Surrogate-model predictions

| formula | space group | case | theory | remark | result |
|---|---|---|---|---|---|
| 4H-silicon carbide | P63mc, no. 186 | nearest-neighbor As_Si–Si_i pair | ML-estimated hybrid DFT (HSE06) | shallow levels aren't counted | (3+/2+) charge transition level above the VBM 1.36 eV |
| HfZrO4 (HZO) | Pc, no. 7 | nearest-neighbor Na_Hf–O_i pair, an ordered alloy | ML-estimated hybrid DFT (HSE06) | shallow levels aren't counted | (1-/3-) charge transition level above the VBM 1.91 eV |
| monoclinic zirconia | - | nearest-neighbor Ta_Zr–Be_i pair | ML-estimated hybrid DFT (HSE06) | shallow levels aren't counted | (1+/0) charge transition level above the VBM 4.51 eV |
| monoclinic gallium oxide | - | nearest-neighbor N_i–Na_i pair | ML-predicted hybrid DFT (HSE06) | shallow levels aren't counted | (2+/1+) charge transition level above the VBM 1.96 eV |
| wurtzite gallium nitride | P63mc, no. 186 | nearest-neighbor W_Ga–Li_i pair | ML-estimated hybrid DFT (HSE06) | shallow levels aren't counted | (1+/0) charge transition level above the VBM 2.96 eV |
| baddeleyite-type hafnium oxide | - | nearest-neighbor S_O–Na_i pair | ML-predicted hybrid DFT (HSE06) | shallow levels aren't counted | (7+/5+) charge transition level above the VBM 0.75 eV |
| beta-Si3N4 | P63/m | Lu on Si's site next to O on N's site | surrogate hybrid DFT (HSE06) | shallow levels aren't counted | (1+/0) charge transition level above the VBM 0.16 eV |
| HfSiO4 (hafnium silicate) | I41/amd, no. 141 | nearest-neighbor As_Hf–W_Si pair | ML-estimated hybrid DFT (HSE06) | shallow levels aren't counted | (1+/0) charge transition level above the VBM 3.89 eV |